C22H18N4O2 (P-1), C and H on each other's sites, charge: 0 by ML-r2SCAN => energy required to interchange two atoms on nearby lattice sites 0.97 eV
BaSc<sub>2</sub>Ge<sub>2</sub> (I4/mmm, No. 139), Ge/Sc site exchange, charge: 0 by ML-r2SCAN => energy required to interchange two atoms on nearby lattice sites 3.76 eV
BaIrO3 (Cmcm), Ba and Ir on each other's sites, charge: 0 by ML-r2SCAN => energy required to interchange two atoms on nearby lattice sites 6.08 eV
Eu<sub>2</sub>MnSnSb<sub>2</sub> (P4<sub>2</sub>/mmc, No. 131), Sb/Sn site exchange, charge: 0 by ML-r2SCAN => energy required to interchange two atoms on nearby lattice sites 0.67 eV
SiP<sub>4</sub> (C2/c, No. 15), Si/P site exchange, charge: 0 by ML-r2SCAN => energy required to interchange two atoms on nearby lattice sites 1.16 eV
CaCTeO<sub>5</sub> (Pbca, No. 61), Ca/Te site exchange, charge: 0 by ML-r2SCAN => energy required to interchange two atoms on nearby lattice sites 1.98 eV
Co5Ga3 (Pbam), Ga and Co on each other's sites, charge: 0 by ML-r2SCAN => energy required to interchange two atoms on nearby lattice sites 0.65 eV
Ti5VSi6 (C2/m), Ti and V on each other's sites, charge: 0 by ML-r2SCAN => energy required to interchange two atoms on nearby lattice sites 0.03 eV